Estimates from a network trained on simulations for real and hypothetical materials:

* Gd2MoO5 (P-1): ML-r2SCAN estimated direct gap E$_{g}$^dir 0.60 eV
* SrRu(PO4)2 (C2/m): ML-r2SCAN estimated direct gap E$_{g}$^dir 0.76 eV
* BeNi$_{4}$O$_{8}$ (R$\bar{3}$m, no. 166): ML-r²SCAN+U estimated direct gap E$_{g}$^dir 0.86 eV
* ZnMg$_{2}$As$_{2}$O$_{8}$ (P$\bar{3}$, no. 147): ML-HSE06 estimated direct gap E$_{g}$^dir 5.16 eV
* FrMgI$_{3}$ (P6$_{3}$/mmc, no. 194): ML-r²SCAN+U estimated direct gap E$_{g}$^dir 3.80 eV
* C$_{14}$H$_{18}$P$_{4}$O$_{2}$ (P$\bar{1}$, no. 2): ML-HSE06 estimated direct gap E$_{g}$^dir 4.12 eV
* AgCaI$_{3}$ (R$\bar{3}$, no. 148): ML-HSE06 estimated direct gap E$_{g}$^dir 4.09 eV
* Ca$_{7}$TeI$_{12}$ (R$\bar{3}$, no. 148): ML-r²SCAN+rVV10 estimated direct gap E$_{g}$^dir 3.82 eV
* Tl$_{3}$Sn$_{2}$PaTe$_{6}$ (C2/m, no. 12): ML-r²SCAN+rVV10 estimated direct gap E$_{g}$^dir 0.89 eV
* HgSb$_{4}$Se$_{7}$ (I4/mcm, no. 140): ML-HSE06 estimated direct gap E$_{g}$^dir 0.82 eV
* RaAlGaSe$_{4}$ (Pmm2, no. 25): ML-HSE06 estimated direct gap E$_{g}$^dir 3.20 eV
* CsSr2Mn2O4 (P21/c): ML-r²SCAN+U estimated direct gap E$_{g}$^dir 1.53 eV
* BaMoO4 (Cmcm): ML-r2SCAN estimated direct gap E$_{g}$^dir 4.54 eV
* Cs3Ce2InS6 (C2/m): ML-r2SCAN estimated direct gap E$_{g}$^dir 0.46 eV
* CaGa2N2 (I4/m): ML-r2SCAN estimated direct gap E$_{g}$^dir 1.70 eV
* BaCa$_{2}$Sb$_{2}$ (P$\bar{3}$m1, no. 164): ML-GW (G₀W₀@r²SCAN) estimated direct gap E$_{g}$^dir 2.53 eV
* ordered NpOI$_{0.5}$Br$_{0.5}$ (P4mm, no. 99): ML-r²SCAN+rVV10 estimated direct gap E$_{g}$^dir 1.09 eV
* Y3Ga5O12 (Ia-3d): ML-r2SCAN estimated direct gap E$_{g}$^dir 4.25 eV
* C16H10Fe4 (P-1): ML-HSE06 estimated direct gap E$_{g}$^dir 2.92 eV
* Cd$_{3}$Al$_{2}$Se$_{6}$ (R3, no. 146): ML-HSE06 estimated direct gap E$_{g}$^dir 2.36 eV
* strontium orthogermanate (Imma, no. 74): ML-HSE06 estimated direct gap E$_{g}$^dir 4.24 eV
* C$_{12}$H$_{16}$Cl$_{2}$O$_{2}$ (P$\bar{1}$, no. 2): ML-r²SCAN+rVV10 estimated direct gap E$_{g}$^dir 3.54 eV
* caesium sodium bismuth chloride (P2$_{1}$/c, no. 14): ML-HSE06 estimated direct gap E$_{g}$^dir 4.82 eV
* Sr$_{3}$Ca$_{2}$Ge$_{2}$N$_{6}$ (C2/c, no. 15): ML-r2SCAN estimated direct gap E$_{g}$^dir 2.30 eV